LuScO3 (P63/mmc), interstitial Lu by ML-DFT-HSE06 (remark: further charges may be stable) => transition level above valence band (+1/0) 4.7 eV
Sr(SeGeN)2(310) (C2/c, #15), from the bulk band edges by ML-DFT-r2SCAN => ionization potential 5.9 eV
Pt-Au-Zn compound PtAuZn2 (I4/mmm, #139) by ML-DFT-PBEsol => resistivity at 300 K 6 μΩ cm
Sr (Im-3m), dilute Mo solute by ML-DFT-r2SCAN => heat of solution from its element 2.1 eV
rubidium gallium telluride RbGa2Te4 (P-42m, #111) by ML-r²SCAN+rVV10 => estimated band gap 0.0 eV
CsAs4O6I (Pm, #6) by ML-DFT-r2SCAN => mean lattice thermal conductivity with one isotope of each element at 300 K by the Boltzmann equation in r2SCAN 1.4 W/(m K)
monolayer PbI2 on Ag(100) by ML-r²SCAN+rVV10 => unrelaxed work of separation 0.4 J/m²
Ga2AlN3 (Imm2), Si on Ga's site by ML-DD-RSH-CAM (remark: further charges may be stable) => transition level above valence band (+1/0) 4.3 eV
Au(001)–Al2SiO5(101) interface by ML-r²SCAN+rVV10 with HSE06 band edges => electron barrier 3.4 eV
amorphous Si16Ge9Ga9Te66 by ML-r²SCAN+D3 (remark: a learned potential made the glass) => formation energy 0.0 eV/atom
Sc2VNiC3N3 (R3m) by ML-DFT-r2SCAN => formation energy -0.8 eV per atom
In0.4375Ga0.5625As/In0.625Al0.375As0.6875Sb0.3125 on InAs(110) by ML-HSE06+SOC (remark: this method failed a lab check) => electron barrier from the first layer into the second 0.7 eV